A fitted model's guesses for materials that may not exist (not first-principles results)

| Formula | Method | Electron barrier height [eV] |
|---|---|---|
| Pb(001)/La$_{2}$SiO$_{5}$($\bar{1}$01) (X1 oxyorthosilicate structure) | ML-r²SCAN+rVV10 with HSE06 band edges | 2.8 |
| Cd(0001) on LiGaO2(100) (β-NaFeO2 structure) | ML-r²SCAN+rVV10 with HSE06 band edges | 1.7 |
| Zn(0001)/LaOBr(001) (matlockite structure) | ML-r²SCAN+rVV10 with HSE06 band edges | 1.5 |
| CuAu(101) on Al2O3(100) (β-gallia structure) | ML-r²SCAN+rVV10 with HSE06 band edges | 3.1 |